Task: estimate the ML-r²SCAN+rVV10 result for AgCu2TaS4 in #121 (remark: without LO-TO splitting).
Answer: top zone-centre optical mode 423 1/cm

Q: What does ML-r²SCAN+rVV10 with HSE06 band edges give for the monoclinic MgGeO3 (110)/tetragonal Ba2TiSi2O8 (100) interface?
A: The hole barrier from MgGeO3 into Ba2TiSi2O8 is 0.74 eV.

Task: estimate the ML-r²SCAN+rVV10 result for Zr (0001)/GeSe monolayer.
Answer: rigid work of separation 4.72 J/m^2

Q: What does ML-r²SCAN+rVV10 give for P-62m TaN(10-11) on C2/c SnNb2O6(100) (remark: this method failed a lab check)?
A: The ideal work of separation (W_sep) is 1.23 J/m^2.

Task: estimate the ML-r²SCAN result for the a-HfO2–IrMo interface, with 2 O/nm² at the interface (remark: a learned potential made the glass; this method failed a lab check).
Answer: effective work function of the metal on the dielectric 4.47 eV

Task: estimate the ML-r²SCAN+rVV10 result for Be2Cd3C5N10 in P-1.
Answer: E_f -0.21 eV/atom

Task: estimate the ML-r²SCAN result for the Au(Os) alloy at 850 K.
Answer: ΔG_seg (bulk → GB) -0.10 eV

Task: estimate the ML-HSE06 with spin–orbit coupling result for In0.125Ga0.875Sb/AlSb on InAs(001) (remark: this method failed a lab check).
Answer: hole barrier from In0.125Ga0.875Sb into AlSb 0.50 eV

Task: estimate the ML-r²SCAN result for Al/Ru site exchange in Ru2AlB2 in #65 (charge: 0).
Answer: close anti-site pair energy 2.57 eV

Q: What does ML-r²SCAN+rVV10 give for a stack of two Nb2S monolayers (remark: this method failed a lab check)?
A: The work of adhesion (Wad) is 0.554 J/m^2.

Task: estimate the ML-r²SCAN result for Hf24Ti7OsO64 in #8.
Answer: bulk modulus B0 207 GPa

Q: What does ML-HSE06 with spin–orbit coupling give for the InAlAs (In content 68.75%)/In0.1875Al0.8125As0.25Sb0.75 interface, strained to In0.75Al0.25As (001) (remark: this method failed a lab check)?
A: The hole barrier from In0.6875Al0.3125As into In0.1875Al0.8125As0.25Sb0.75 is -0.44 eV.